{"compound": "fcc metallic silver", "system": "dilute-limit Sb incorporation", "method": "ML-r2SCAN", "heat of solution from its element [eV]": 0.23}
{"compound": "anti-anatase-type Mo2N(101) covered by Pt3Sn(111)", "method": "ML-r²SCAN+rVV10", "remark": "this method failed a lab check", "work of separation [J/m²]": 3.22}
{"compound": "bismite-type Bi2O3(−101) covered by Sb(0001)", "method": "ML-r²SCAN+rVV10", "remark": "this method failed a lab check", "work of separation [J/m²]": 0.29}
{"compound": "hexagonal Nb4AuZnC2", "space_group": "P-6m2", "method": "ML-r2SCAN", "predicted band gap [eV]": 0.00}
{"compound": "monoclinic ThSrCl6", "space_group": "P21", "method": "ML-r²SCAN+rVV10", "remark": "without LO-TO splitting", "highest zone-center phonon [cm-1]": 293}
{"compound": "Te-Se-Ga-As glass (37 at.% Se, 15 at.% Ga and 8 at.% As, balance Te)", "method": "an ML model of a learned potential", "density [g/cm³]": 5.05}
{"compound": "CuFe(SiO3)(SeO3)", "space_group": "R3", "method": "ML-r²SCAN+U+rVV10", "shear modulus [GPa]": 30.5}
{"compound": "tetragonal Na2RaV2O7", "space_group": "I4/mmm", "method": "ML-r2SCAN", "electron effective mass [m_e]": 1.10}